YTaRh₂Sb₂ (Pmn2₁) by ML-r²SCAN -> mh* 0.7 m0
CsZnO₂ (Cmcm) by ML-r²SCAN -> mh* 4 m0
C₂₃H₄₅P₃O₃ (P1) by ML-r2SCAN+rVV10 -> mh* 17 m0
Li2CrBr4 (C2/c) by ML-r2SCAN+U -> mh* 6 m0
LuAlCO (P6₃mc) by ML-r²SCAN -> mh* 0.8 m0
CaAuPS₄ (I4̄) by ML-r2SCAN+rVV10 -> mh* 1.9 m0
RbCdIrCl₆ (P312) by ML-r2SCAN+rVV10 -> mh* 8 m0
NaUI₆ (C2) by ML-r2SCAN+U+rVV10 -> mh* 2.6 m0
SrPr2In2O7 (P42/mnm) by ML-r²SCAN -> mh* 1.3 m0
Cs₃MnCl₇ (P4₂/m) by ML-r2SCAN+U+rVV10 -> mh* 5 m0
Pr3Fe2TiO9 (C2) by ML-r2SCAN+U -> mh* 10 m0
B2Se3 (Cm) by ML-r2SCAN+rVV10 -> mh* 0.8 m0